1. tetragonal SrLi2SiS4 [#121]: ML-r2SCAN + SOC conduction spin splitting 0.0 meV